| Formula | Space group | Case | Method | Lattice thermal diffusivity α_L [mm²/s] |
|---|---|---|---|---|
| K3VO2S2 | No. 14 | at 300 K | ML-DFT (r2SCAN) | 0.53 |
| Ba12Be17O29 | No. 216 | at 300 K | ML-DFT (r2SCAN) | 0.81 |
| Ba2Nb2OsXe5F28 | No. 164 | at 300 K | ML-DFT (r2SCAN) | 0.329 |
| VTeF3 | No. 14 | at 300 K | ML-r2SCAN+U | 0.77 |
| YWN3 | No. 40 | at 300 K | ML-DFT (r2SCAN) | 2.91 |
| KNp(SO4)2 | P-1 | at 300 K | ML-DFT (r2SCAN) | 0.57 |
| Na3AlPOF | No. 74 | at 300 K | ML-r2SCAN+U | 1.41 |
| silicon arsenide | No. 12 | at 300 K | ML-r2SCAN+rVV10 | 16.1 |
| CdY2O4 | No. 63 | at 300 K | ML-DFT (r2SCAN) | 2.01 |
| In2HfO5 | No. 63 | at 300 K | ML-DFT (r2SCAN) | 3.74 |
| CaP2O5 | No. 59 | at 300 K | ML-r2SCAN+U | 1.52 |
| AlP2AuS9 | No. 4 | at 300 K | ML-DFT (r2SCAN) | 0.99 |
| Ba2MnTe2O6 | No. 139 | at 300 K | ML-r2SCAN+U | 1.03 |
| Cu2HgTiSe4 | I-42m | at 300 K | ML-DFT (r2SCAN) | 0.59 |
| Rb4BeP2 | No. 11 | at 300 K | ML-DFT (r2SCAN) | 0.66 |
| K4SrTiF11 | No. 62 | at 300 K | ML-DFT (r2SCAN) | 0.369 |
| HfWO5 | C2/c | at 300 K | ML-DFT (r2SCAN) | 1.43 |
| CaP2 | No. 33 | at 300 K | ML-DFT (r2SCAN) | 1.76 |
| ordered Mg0.25Cd0.75O | No. 65 | at 300 K | ML-DFT (r2SCAN) | 1.87 |
| LiAl(PO4)(OH) | P-1 | at 300 K | ML-DFT (r2SCAN) | 3.50 |
| Sr2AlRuO6 | No. 225 | at 300 K | ML-DFT (r2SCAN) | 3.04 |
| TlPrP2S7 | No. 14 | at 300 K | ML-r2SCAN+rVV10 | 0.378 |
| VOF3 | P21/c | at 300 K | ML-r2SCAN+U | 0.64 |
| Cs10KBaCu2Sb5 | No. 166 | at 300 K | ML-r2SCAN+rVV10 | 0.360 |